Nb2MoPt (space group P42/mmc) / ML-r²SCAN / ωp 3.30 eV
RhTe2 on diamond(110) / ML-r2SCAN with HSE06 band edges (remark: this method failed a lab check) / n-type barrier height 3.86 eV
CuZn(110) on MgTiO3(0001) (ilmenite structure) / ML-r2SCAN+rVV10 (remark: this method failed a lab check) / work of interfacial separation per unit area 0.80 J/m^2
amorphous SiO2–HfO2 dielectric stack whose Ta–W–O interlayer contains 3.6×10¹⁴ cations per square centimetre (50% Ta and 50% W) / ML-r²SCAN (remark: a learned potential made the glass; this method failed a lab check; the HfO2 is largely crystalline) / threshold-voltage change (ΔVTH) -0.231 V